Surrogate-model predictions

Calculations on the Rb2HgO2(001)/LiCoO2(10-14) interface with ML-predicted r²SCAN+rVV10 yield a work of separation of 0.3 J/m2.

Calculations on the PtP2(110)/Bi2S3(100) interface with ML-predicted r²SCAN+rVV10 yield a work of separation of 0.7 J/m2.

With ML-predicted r²SCAN+rVV10, we obtain for the Pt(111)/Rh(100) interface a work of separation of 4.4 J/m2.

With ML-predicted r²SCAN+rVV10, we obtain for Pm-3m HoRh(110) on P21/c As2S3(010) (remark: this method failed a lab check: work of separation) a work of separation of 2.2 J/m2.

Calculations on the ZrC(100)/ScPt3(100) interface with ML-predicted r²SCAN+rVV10 yield a work of separation of 3 J/m2.

Calculations on the Ni3S2(10-11)/PdTe2(0001) interface with ML-predicted r²SCAN+rVV10 yield a work of separation of 0.9 J/m2.

Calculations on the BaSiN2(010)/BiFeO3(11-20) interface with ML-predicted r²SCAN+rVV10 yield a work of separation of 0.8 J/m2.

Calculations on the hexagonal GaN(11-20)/LaInO3(110) interface with ML-predicted r²SCAN+rVV10 yield a work of separation of 1.8 J/m2.

Calculations on the Hf2Si(101)/Cu(111) interface with ML-predicted r²SCAN+rVV10 yield a work of separation of 3.2 J/m2.

With ML-predicted r²SCAN+rVV10, we obtain for R-3 MgPSe3(0001) on R-3m Ba3P2O8(0001) a work of separation of 0.3 J/m2.

With ML-predicted r²SCAN+rVV10, we obtain for the CaGeN2(110)/LuNbO4(010) interface a work of separation of 1.2 J/m2.

With ML-predicted r²SCAN+rVV10, we obtain for the ThN(100)/PbClF(001) interface (remark: this method failed a lab check: work of separation) a work of separation of 0.9 J/m2.